Machine-learning estimates, not calculations

- o-HfO2 in Pca21, nearest-neighbor pair of a vacant Hf site and an I atom occupying an O site: surrogate HSE06 neutral-state association energy 7.83 eV
- wurtzite GaN, Ag substituting for Ga adjacent to the Fe-on-Ga substitution: ML-predicted HSE06 defect-pair binding energy for Ag_Ga(-1) + Fe_Ga(0) → Ag_Ga–Fe_Ga(-1) 0.32 eV
- w-AlN, single Ga atom replacing N paired with Mg on the Al sublattice at nearest-neighbour distance: estimated HSE06 binding energy of the pair in charge state +4 2.66 eV
- α-quartz SiO2, vacancy of Si next to interstitial Be: ML-predicted HSE06 binding energy evaluated at the valence band's top 1.32 eV